Estimates from a network trained on simulations for real and hypothetical materials (not simulated directly):

YPtSn (space group No. 62), Pt_Sn + Sn_Pt antisite pair, charge: 0 by ML-r²SCAN → swap energy ΔE_swap for two nearby atoms 1.94 eV
In3AlSb4 (space group P-43m), at 300 K by ML-r²SCAN+rVV10 → isotopically pure lattice thermal conductivity 12.3 W/m-K
amorphous Zr₂₃.₉Hf₆.₉Al₄La₁.₅O₅₁.₆N₁₂.₁ by ML-r²SCAN (remark: a learned potential made the glass) → ε(0) 23.8
Lu₂C (100) (space group No. 227) by ML-r²SCAN → E_vac − E_F 3.09 eV
monolayer MoTe₂ supported on AuIn₂(111) by ML-r²SCAN+rVV10 → ideal work of separation (unrelaxed) 0.46 J/m2
amorphous Si66Hf26Cr8 oxynitride with 19% N by ML-r²SCAN with HSE06's shift (remark: a learned potential made the glass; this method failed a lab check) → predicted Tauc band gap 4.50 eV
Sc₆Ge₅ (space group No. 72), neutral Ge monovacancy (VGe), Ge-rich regime by ML-r²SCAN → defect formation energy 1.92 eV
SrPb₂Se₃ (space group No. 71) by ML-r²SCAN+rVV10 → hole effective mass m_p* 0.312 mₑ
NiPtO₂Br₂ (space group No. 159) by ML-HSE → predicted bandgap energy 2.33 eV
Cs₂PtSe₂ (010) (space group No. 71), from the bulk band edges by ML-HSE → ionization potential (IP) 4.62 eV
monolayer GeS supported on NbS₂ by ML-r²SCAN+rVV10 with HSE06 band edges (remark: this method failed a lab check) → φ_Bn 2.21 eV
KYS₂(0001)/wurtz-stannite Ag₂CdSiS₄(110) stack by ML-r²SCAN+rVV10 (remark: this method failed a lab check) → work of separation (WoS) 0.43 J/m2
InGa₇As₈ (space group No. 216) by ML-r²SCAN+rVV10 → predicted bandgap energy 0.67 eV
BaSrZn2O2Se2 (space group P3m1), Li on Zn's site, in the growth that favours it most by ML-r²SCAN with HSE06 band edges (remark: further charges may be stable) → defect formation energy E^f for a mid-gap Fermi level 0.41 eV
Sc₂C(01-11)/Mg₂Sn(110) stack by ML-r²SCAN+rVV10 (remark: this method failed a lab check) → work of separation (WoS) 1.49 J/m2
CsNaV2SnO8 (space group C2/c) by ML-r²SCAN, quasi-harmonic to first order → α_V/3 at 300 K (r2SCAN) 12.6 ppm/°C
ZnSe/MgSe on InP(001) by ML-HSE06+SOC (remark: this method failed a lab check) → valence band offset (first layer relative to the second layer) 1.01 eV
CaPtF₆(01-12) contacted by PtCoO₂(01-12) by ML-r²SCAN+rVV10 with HSE06 band edges (remark: this method failed a lab check) → φ_Bn 1.17 eV
NbSiRh (space group No. 129), Rh_Si + Si_Rh antisite pair, charge: 0 by ML-r²SCAN → swap energy ΔE_swap for two nearby atoms 2.90 eV
Ca₆Mg₄InBi₄Pd₆ (space group No. 123) by ML-r²SCAN → predicted bandgap energy 0.00 eV
ThMgFe3SnPb2 (space group R3m) by ML-PBEsol+SOC → electrical resistivity at 300 K 131 μΩ·cm
RuSeS (space group Pmn2_1, #31), dysprosium incorporated on the ruthenium sublattice by ML-HSE (remark: further charges may be stable; 4f levels left out) → (+/0) donor level above the valence band 0.47 eV
MoO3 (space group Pnma), Nb on Mo's site by ML-r²SCAN+rVV10 with HSE06 band edges (remark: further charges may be stable) → (0/−) acceptor level above the valence band 1.51 eV
LaNiC₂ (space group No. 38) by ML-r²SCAN → shear modulus μ 84 GPa
CdZnSe₂ (space group No. 115) by ML-r²SCAN+rVV10 → κ_L (avg., isotopically pure, 300 K, r2SCAN-BTE) 7.0 W/m-K
amorphous Si₂₄.₈Ti₅.₁Al₄.₁O₆₆ by an ML model of a learned potential → volumetric mass density 2.33 g/cm³
Yb16Lu9Tl6Cr3 (space group P4/nmm) by ML-GGA-PBEsol → electrical resistivity at 300 K 74 μΩ·cm
Ba₂ZrSe₂S₂ (space group No. 55) by ML-r²SCAN → electronic dielectric constant 6.71
Nb2Ta3N6 (space group P63/mcm) by ML-r²SCAN+rVV10 → predicted bandgap energy 0.00 eV
TiAl6FeIr3Pt (space group R3m) by ML-r²SCAN → plasma frequency 3.22 eV
CuRhSe₄ (space group No. 164) by ML-r²SCAN → shear modulus μ 23.6 GPa
film of Fe(110) on Ti-ended Ti₂GaC(0001) by ML-r²SCAN+rVV10 (remark: this method failed a lab check) → interfacial cleavage energy 4.90 J/m2